Learned estimates of DFT results for materials that may not exist (not calculations):

orthorhombic CuGaAlAs₂S in #44, (116) surface plane / ML-DFT (r2SCAN) / surface energy 0.62 J/m2
orthorhombic Ba₂Y₂Co₄O₁₁ in #47, (011) surface plane / ML-DFT (r2SCAN) / surface energy 1.05 J/m2
cubic MgSc₂O₄ in #227, (210) surface plane / ML-DFT (r2SCAN) / surface energy 1.64 J/m2
orthorhombic VRh₂Ir in #38, (100) surface plane / ML-DFT (r2SCAN) / surface energy 2.76 J/m2
HgAtBr in Cmc21, (101) surface / ML-r²SCAN+rVV10 / surface energy 0.17 J/m2
orthorhombic FeRhO₂ in #46, (110) surface plane / ML-DFT (r2SCAN) / surface energy 1.08 J/m2
monoclinic Y₃Tl₃PAu₂ in #10, (111̄) surface plane / ML-DFT (r2SCAN) / surface energy 0.79 J/m2
Zn2BeS3 in Cc, (010) surface / ML-DFT (r2SCAN) / surface energy 0.57 J/m2